Zr2Rh on β-Ga2O3(001) was studied in ML-r2SCAN with HSE06 band edges (remark: this method failed a lab check), where its Schottky barrier to the conduction band equals -0.06 eV. Within ML-r2SCAN, Dy<sub>3</sub>Pt<sub>7</sub>Sn<sub>4</sub> [C2/m] is found to have a bulk modulus K of 138 GPa. Within ML-r2SCAN, Si<sub>16.5</sub>Al<sub>16.1</sub>La<sub>4</sub>O<sub>63.3</sub> glass (remark: a learned potential made the glass) is found to have an estimated gap with tail states of 4.28 eV. Within ML-r2SCAN+U, CsW3O8 [P-3m1] is found to have an enthalpy of formation of -2.15 eV atom⁻¹. C<sub>3</sub>H<sub>10</sub>SrN<sub>2</sub>O<sub>2</sub>S [Pna2<sub>1</sub>] was studied in ML-r2SCAN+rVV10, where its shear modulus equals 9.4 GPa. Within an ML model of a learned potential, gallium-silicon-tellurium-selenium glass (6 at.% Ga, 9 at.% Si, 57 at.% Te and 28 at.% Se) is found to have a mass density of 4.90 g/cm³. Within ML-r2SCAN+rVV10 with HSE06 band edges, a film of cubic InAs (100) on cubic BP (111)B, fit 2 is found to have a valence-band offset (InAs minus BP) of 0.00 eV. Within ML-r2SCAN, Sc<sub>3</sub>AgSiS<sub>7</sub> [P6<sub>3</sub>] (remark: without LO-TO splitting) is found to have a highest-frequency Γ mode without LO–TO splitting of 549 cm^-1. The (110) face of V<sub>8</sub>Cu [I4/mmm] was studied in ML-RPBE, where its ΔE_CO* (RPBE) equals -2.43 eV. Within an ML model of a dielectric-dependent hybrid + spin-orbit coupling, the β-Al<sub>x</sub>In<sub>1−x</sub>GaO<sub>3</sub> (x = 0.75)/β-(Al<sub>x</sub>Ga<sub>1−x</sub>)<sub>2</sub>O<sub>3</sub> (x = 0.625) heterojunction (substrate: β-Al<sub>0.75</sub>Ga<sub>1.25</sub>O<sub>3</sub>(−201)) (remark: this method failed a lab check) is found to have a conduction-band offset (β-Al<sub>1.25</sub>Ga<sub>0.75</sub>O<sub>3</sub> minus β-Al<sub>0.75</sub>In<sub>0.25</sub>GaO<sub>3</sub>) of 0.57 eV. the La<sub>0.5</sub>Y<sub>0.5</sub>Al<sub>0.25</sub>In<sub>0.75</sub>O<sub>3</sub>/La<sub>0.5</sub>Bi<sub>0.5</sub>Sc<sub>0.5</sub>In<sub>0.5</sub>O<sub>3</sub> heterojunction (substrate: KTaO<sub>3</sub>(001)) was studied in an ML model of a dielectric-dependent hybrid + spin-orbit coupling (remark: this method failed a lab check), where its conduction-band offset (La<sub>0.5</sub>Bi<sub>0.5</sub>Sc<sub>0.5</sub>In<sub>0.5</sub>O<sub>3</sub> minus La<sub>0.5</sub>Y<sub>0.5</sub>Al<sub>0.25</sub>In<sub>0.75</sub>O<sub>3</sub>) equals -0.50 eV. Within an ML model of an optimally tuned hybrid with spin-orbit coupling, Fe<sub>5</sub>SeS<sub>4</sub> [I-4m2] is found to have an estimated energy band gap of 1.62 eV. Within ML-HSE06, YNb(NO<sub>4</sub>)<sub>2</sub>(SeO<sub>4</sub>) [Cc] is found to have an estimated energy band gap of 4.63 eV. The (11-20) face of ZrTi<sub>2</sub>Al<sub>2</sub>Ga<sub>3</sub>Ag<sub>4</sub> [P-6m2] was studied in ML-r2SCAN, where its WF equals 4.47 eV. O<sub>N</sub> in Mg<sub>2</sub>VN<sub>3</sub> [Cmc2<sub>1</sub>] (in the growth that favours it most) was studied in ML-r2SCAN with HSE06 band edges (remark: further charges may be stable), where its midgap formation energy equals 0.15 eV. the Cu (001)/OsB<sub>2</sub> (110) interface was studied in ML-r2SCAN+rVV10 (remark: this method failed a lab check), where its work of separation W<sub>sep</sub> equals 3.53 J/m2.